{"compound": "amorphous Ta45Mg32Si23 oxide", "method": "ML-r2SCAN", "remark": "a learned potential made the glass", "formation energy [eV atom⁻¹]": -2.96}
{"compound": "Ce2PtIn8", "space_group": "No. 123", "method": "ML-r2SCAN", "predicted energy band gap [eV]": 0.00}